{"formula": "thorium digermanide (ThGe2)", "sg": "Cmcm, no. 63", "case": "paired Ge-on-Th and Th-on-Ge antisites, charge: 0", "xc": "ML-DFT (r2SCAN)", "energy to exchange two nearby atoms [eV]": 3.16}
{"formula": "Ta3Si", "sg": "Pm-3n", "case": "Ta and Si on each other's sites, charge: 0", "xc": "ML-DFT (r2SCAN)", "energy to exchange two nearby atoms [eV]": 0.69}
{"formula": "TiMoMn4", "sg": "P-3m1", "case": "Ti and Mo on each other's sites, charge: 0", "xc": "ML-DFT (r2SCAN)", "energy to exchange two nearby atoms [eV]": -0.10}
{"formula": "YPtSn", "sg": "Pmmn, no. 59", "case": "paired Sn-on-Pt and Pt-on-Sn antisites, charge: 0", "xc": "ML-DFT (r2SCAN)", "energy to exchange two nearby atoms [eV]": 1.98}
{"formula": "AsTaO4", "sg": "P2/c, no. 13", "case": "paired As-on-Ta and Ta-on-As antisites, charge: 0", "xc": "ML-DFT (r2SCAN)", "energy to exchange two nearby atoms [eV]": 1.97}
{"formula": "paraelectric strontium bismuth niobate", "case": "paired Bi-on-Sr and Sr-on-Bi antisites, charge: 0", "xc": "ML-DFT (r2SCAN)", "energy to exchange two nearby atoms [eV]": 0.33}
{"formula": "LaCrTe3", "sg": "P1, no. 1", "case": "paired Cr-on-La and La-on-Cr antisites, charge: 0", "xc": "ML-DFT (r2SCAN)", "energy to exchange two nearby atoms [eV]": 2.48}
{"formula": "Ti3InC", "sg": "Pm-3m, no. 221", "case": "paired In-on-Ti and Ti-on-In antisites, charge: 0", "xc": "ML-DFT (r2SCAN)", "energy to exchange two nearby atoms [eV]": 3.92}
{"formula": "Ag2CdSiTe4", "sg": "I-42m", "case": "Ag and Cd on each other's sites, charge: 0", "xc": "ML-r2SCAN+rVV10", "energy to exchange two nearby atoms [eV]": 0.12}
{"formula": "Ni3P", "sg": "I-4", "case": "Ni and P on each other's sites, charge: 0", "xc": "ML-DFT (r2SCAN)", "energy to exchange two nearby atoms [eV]": 2.28}
{"formula": "gallium phosphide (GaP)", "sg": "F-43m, no. 216", "case": "paired Ga-on-P and P-on-Ga antisites, charge: 0", "xc": "ML-DFT (r2SCAN)", "energy to exchange two nearby atoms [eV]": 3.12}
{"formula": "Ca3Ti8S16", "sg": "C2/m, no. 12", "case": "paired Ti-on-Ca and Ca-on-Ti antisites, charge: 0", "xc": "ML-r2SCAN+rVV10", "energy to exchange two nearby atoms [eV]": 1.12}
{"formula": "Mg6Al2InAg3Ir2", "sg": "F222, no. 22", "case": "paired Ag-on-Mg and Mg-on-Ag antisites, charge: 0", "xc": "ML-DFT (r2SCAN)", "energy to exchange two nearby atoms [eV]": 0.24}
{"formula": "Y3CoGe2", "sg": "Pnma, no. 62", "case": "paired Y-on-Co and Co-on-Y antisites, charge: 0", "xc": "ML-DFT (r2SCAN)", "energy to exchange two nearby atoms [eV]": 2.83}
{"formula": "CsLaTiCd3O7", "sg": "I4", "case": "La and O on each other's sites, charge: 0", "xc": "ML-DFT (r2SCAN)", "energy to exchange two nearby atoms [eV]": 7.43}
{"formula": "Ni6InAs", "sg": "P4/mmm, no. 123", "case": "paired In-on-As and As-on-In antisites, charge: 0", "xc": "ML-DFT (r2SCAN)", "energy to exchange two nearby atoms [eV]": 0.16}
{"formula": "TiMo2", "sg": "Fd-3m, no. 227", "case": "paired Mo-on-Ti and Ti-on-Mo antisites, charge: 0", "xc": "ML-DFT (r2SCAN)", "energy to exchange two nearby atoms [eV]": 1.05}
{"formula": "Mn3FeGe3", "sg": "P4/nmm, no. 129", "case": "paired Ge-on-Mn and Mn-on-Ge antisites, charge: 0", "xc": "ML-DFT (r2SCAN)", "energy to exchange two nearby atoms [eV]": 1.68}
{"formula": "CaNi2Sn2", "sg": "Cc, no. 9", "case": "paired Sn-on-Ni and Ni-on-Sn antisites, charge: 0", "xc": "ML-DFT (r2SCAN)", "energy to exchange two nearby atoms [eV]": 1.69}
{"formula": "BaMn3S4", "sg": "Ama2, no. 40", "case": "paired Mn-on-Ba and Ba-on-Mn antisites, charge: 0", "xc": "ML-r2SCAN+rVV10", "energy to exchange two nearby atoms [eV]": 2.86}
{"formula": "Bi6O8Te", "sg": "P1, no. 1", "case": "paired Te-on-Bi and Bi-on-Te antisites, charge: 0", "xc": "ML-DFT (r2SCAN)", "energy to exchange two nearby atoms [eV]": 0.83}
{"formula": "Nb2SeS2", "sg": "P21/m, no. 11", "case": "paired S-on-Se and Se-on-S antisites, charge: 0", "xc": "ML-DFT (r2SCAN)", "energy to exchange two nearby atoms [eV]": 0.27}
{"formula": "Co2FeGe", "sg": "Fm-3m", "case": "Co and Fe on each other's sites, charge: 0", "xc": "ML-DFT (r2SCAN)", "energy to exchange two nearby atoms [eV]": 0.86}
{"formula": "Sc3Au2In3", "sg": "P-62m, no. 189", "case": "paired In-on-Au and Au-on-In antisites, charge: 0", "xc": "ML-DFT (r2SCAN)", "energy to exchange two nearby atoms [eV]": 0.89}
{"formula": "Pt3In5", "sg": "Cmcm, no. 63", "case": "paired In-on-Pt and Pt-on-In antisites, charge: 0", "xc": "ML-DFT (r2SCAN)", "energy to exchange two nearby atoms [eV]": 1.70}
{"formula": "Mg2LaN3", "sg": "P-1, no. 2", "case": "paired Mg-on-La and La-on-Mg antisites, charge: 0", "xc": "ML-DFT (r2SCAN)", "energy to exchange two nearby atoms [eV]": 1.89}
{"formula": "Ti3BC2", "sg": "Cmcm", "case": "Ti and B on each other's sites, charge: 0", "xc": "ML-DFT (r2SCAN)", "energy to exchange two nearby atoms [eV]": 6.08}
{"formula": "BaGaAl", "sg": "P4/nmm", "case": "Al and Ga on each other's sites, charge: 0", "xc": "ML-DFT (r2SCAN)", "energy to exchange two nearby atoms [eV]": 0.34}
{"formula": "ZnBe3Te4", "sg": "P-4m2, no. 115", "case": "paired Te-on-Zn and Zn-on-Te antisites, charge: 0", "xc": "ML-DFT (r2SCAN)", "energy to exchange two nearby atoms [eV]": 5.51}
{"formula": "Am9V9Mo8O6", "sg": "P63/mmc, no. 194", "case": "paired Mo-on-V and V-on-Mo antisites, charge: 0", "xc": "ML-DFT (r2SCAN)", "energy to exchange two nearby atoms [eV]": 0.12}
{"formula": "Sc3Ge", "sg": "Pm-3n, no. 223", "case": "paired Ge-on-Sc and Sc-on-Ge antisites, charge: 0", "xc": "ML-DFT (r2SCAN)", "energy to exchange two nearby atoms [eV]": 2.41}
{"formula": "Sn8S7Se", "sg": "R3m", "case": "Sn and S on each other's sites, charge: 0", "xc": "ML-r2SCAN+rVV10", "energy to exchange two nearby atoms [eV]": 2.16}